At the ML-r2SCAN+rVV10 with HSE06 band edges level, an InP (100) (F-43m)/Ge<sub>4</sub>As<sub>2</sub>Te<sub>7</sub> (0001) (R-3m) junction shows a valence band offset E<sub>v</sub>(InP) − E<sub>v</sub>(Ge<sub>4</sub>As<sub>2</sub>Te<sub>7</sub>) of -0.28 eV.